Surrogate-model predictions

Calculations on fcc Cu(110) grown on orthorhombic In₄Se₃(010) with surrogate r2SCAN+rVV10 (remark: this method failed a lab check: work of separation) yield a work of separation of 1.12 J/m². Calculations on monoclinic Gd₃BiO₃(100) grown on orthorhombic PbZrO₃(100) with surrogate r2SCAN+rVV10 yield a work of separation of 1.28 J/m². Calculations on hexagonal TiB₂(101̄1) grown on orthorhombic YGe(001) with surrogate r2SCAN+rVV10 yield a work of separation of 2.1 J/m². Calculations on hexagonal Cr₂AlC(0001) grown on orthorhombic BaCu₂Se₂(001) with surrogate r2SCAN+rVV10 (remark: this method failed a lab check: work of separation) yield a work of separation of 2.93 J/m². With surrogate r2SCAN+rVV10, we obtain for Pm-3m SrTl(100) on P-62m TaN(11-20) a work of separation of 2.43 J/m². With surrogate r2SCAN+rVV10, we obtain for Pm-3m VTc(111) on R-3m YOF(01-12) (remark: this method failed a lab check: work of separation) a work of separation of 1.34 J/m². Calculations on I41/amd ScPO4(110) on R-3m LiCoO2(0001) with surrogate r2SCAN+rVV10 yield a work of separation of 0.94 J/m². Calculations on Be(0001) on rock salt-structured NbN(110) with surrogate r2SCAN+rVV10 (remark: this method has passed no lab check, and failed one on pairs that react) yield a work of separation of 3 J/m².